Properties predicted by machine learning (not first-principles results)

We ran ML-r2SCAN with HSE06 band edges on the GaSb(110)/ScIn3 interface (remark: this method failed a lab check) and found that its n-type barrier height is 0.24 eV.

We ran ML-r2SCAN+rVV10 on C12H8AgNd3O5 (#2) and found that its hole eff. mass is 4.9 m0.